Estimates, from a fitted model

NdMn0.2Fe0.8O3's room-temperature ML-estimated electronic permittivity is 5.8. NaCa4B3N6 (Im-3m)'s room-temperature ML-estimated electronic permittivity is 3.9.